Surrogate-model predictions for real and hypothetical materials (not first-principles results):

At the ML-r²SCAN on a learned potential's paths level, nitrogen hopping between interstitial positions in Mn₃PdN in Pm3̄m, #221 (path: the easiest) shows an activation energy for migration of 1.27 eV.